Approximate values from a learned model for real and hypothetical materials:

crystal & functional & equilibrium interfacial distance d_0 [Å] \\
\hline
Rh(001) on TaSi2(0001) (C40 structure) & ML-r2SCAN+rVV10 & 1.85 \\